Estimates, from a fitted model

# ML-estimated a lattice parameter [nm]; ML-estimated melting point [kelvin]; ML-estimated Youngs modulus [GPa]; ML-estimated coefficient of linear thermal expansion [10⁻⁶/K]; ML-estimated bulk modulus [GPa]
zinc iron selenide Zn0.56Fe0.44Se (F-43m) 0.5289 1400 62 8.5 57
IrSO (P4/nmm) 0.4359 1500 190 6.5 189
K2VN2F (Fm-3m) 0.648 1000 53 23.4 41.2
calcium copper silver phosphide CaCu1.7856Ag0.0744P2 (I4/mmm) 0.3953 1400 120 15.8 85
Sr-Al compound Sr7Al13 (P-3m1) 0.645 1300 77 17.1 48.7
Ni-Cr compound Ni0.82Cr0.18 (Fm-3m) 0.4740 1600 250 12.3 197
titanium molybdenum boride Ti0.7Mo0.3B2 (P6/mmm) 0.3283 3200 583 6.5 256
sodium cadmium sulfide Na6CdS4 (P63mc) 0.875 1200 42 24.8 32.3
lithium holmium vanadium oxide Li3Ho2V3O12 (R-3) 0.743 1500 100 9.5 81
PrMgPO (R-3m) 0.4052 2000 140 10.5 93
zirconium iron silicide Zr2Fe3Si5 (P4/mnc) 0.818 1800 270 10.2 171
Li-In-Rh compound LiIn2Rh (Fm-3m) 0.6288 1400 110 16.2 105
Sb4O3 (R-3m) 0.4863 1000 68 14.9 55
europium gadolinium selenide EuGdSe (F-43m) 0.5690 1800 66 16.7 46.6
Zr0.11Sc10.89Os4 (Fm-3m) 0.928 1600 100 9.6 96
Ir0.993Pt0.009Os0.02Sb0.993S0.979 (P213) 0.6195 1800 220 6.8 161
K8Tl9.9N0.1Zn (P4/nnc) 1.103 650 19 36.6 16.3
CsGeAu3 (P4/nmm) 0.654 950 46 21.9 51
Ce-Ni-Cu-Bi compound CeNi0.768Cu0.032Bi2.03 (P4/nmm) 0.4773 1300 80 15.7 69
Si0.912Sn0.088 (Fd-3m) 0.698 1400 140 3.1 89
LiGa2NaS4 (I-42d) 0.6075 1200 45 11.6 42.8
nickel iron manganese oxide NiFe0.97Mn0.03O2 (R-3m) 0.3416 1800 170 9.7 167
Sc-Fe-Sn compound ScFeSn (P-62m) 0.682 1500 140 13.8 97
Nd2BNbO7 (Fd-3m) 0.961 1900 170 9.1 135
Ba3BVO7 (P63mc) 0.817 1700 69 13.7 64
lutetium manganese selenide LuMn3Se (Pm-3m) 0.4822 1600 130 14.5 85
Nb2Ge0.1As0.9C (P63/mmc) 0.3282 2400 310 7.9 216
La-Fe compound LaFe2 (P63/mmc) 0.695 1300 67 10.5 76
Ni-W compound Ni0.98W0.02 (Fm-3m) 0.4659 1700 220 12.7 195
Dy26Mn8In9 (P4/mbm) 0.979 1300 80 11.4 59
terbium manganese germanide TbMn2Ge2 (I4/mmm) 0.4035 1600 140 15.0 94
ErGePd (P-62m) 0.701 1800 140 13.3 117